Approximate values: calculated results with some random noise added.

Approximate r2SCAN+rVV10 with HSE06 band edges | a vertical W0.25Mo0.75Te2/WS2 heterostructure of monolayers (remark: this method failed a lab check: barrier for holes) | valence band offset ΔEv (positive if lower in Mo0.75W0.25Te2) | about -1.17 eV
Method: approximate r2SCAN+rVV10 with HSE06 band edges; property: valence band offset ΔEv (positive if lower in Bi2Te2S); structure: Bi2Te2S on In2Se3-tet (remark: this method failed a lab check: barrier for holes); value: 0.24 eV.
For a system consisting of a vertical PbBi2Te4/SnS2 heterostructure of monolayers (remark: this method failed a lab check: barrier for holes), the approximate r2SCAN+rVV10 with HSE06 band edges valence band offset ΔEv (positive if lower in PbBi2Te4) is -1.61 eV.
For GeSe on SnS2 (remark: unreliable, as it has next to no gap; this method failed a lab check: barrier for holes), approximate r2SCAN+rVV10 with HSE06 band edges gives the valence band offset ΔEv (positive if lower in GeSe) as -2.04 eV.
The value we adopt for the approximate r2SCAN+rVV10 with HSE06 band edges valence band offset ΔEv (positive if lower in ZrSe2) of a vertical ZrSe2/PtTe2 heterostructure of monolayers (remark: unreliable, as it has next to no gap; this method failed a lab check: barrier for holes) is about 1.1 eV.
Applied to a vertical PtSe2/WS2 heterostructure of monolayers (remark: this method failed a lab check: barrier for holes), approximate r2SCAN+rVV10 with HSE06 band edges gives the valence band offset ΔEv (positive if lower in PtSe2) as about 0.6 eV.
For reference, the approximate r2SCAN+rVV10 with HSE06 band edges valence band offset ΔEv (positive if lower in BiBrTe) for a vertical BiBrTe/SnS2 heterostructure of monolayers (remark: this method failed a lab check: barrier for holes) is -1.49 eV.
The valence band offset ΔEv (positive if lower in BiOCl) that approximate r2SCAN+rVV10 with HSE06 band edges assigns to a vertical BiOCl/phosphorene heterostructure of monolayers (remark: this method failed a lab check: barrier for holes) is 2.8 eV.
The approximate r2SCAN+rVV10 with HSE06 band edges result for the valence band offset ΔEv (positive if lower in Mo0.25W0.75Se2) of a vertical W0.75Mo0.25Se2/HfS2 heterostructure of monolayers (remark: this method failed a lab check: barrier for holes) is -1.69 eV.
Going by approximate r2SCAN+rVV10 with HSE06 band edges, the valence band offset ΔEv (positive if lower in phosphorene) for a vertical phosphorene/antimonene heterostructure of monolayers (remark: this method failed a lab check: barrier for holes) should be about 0.31 eV.
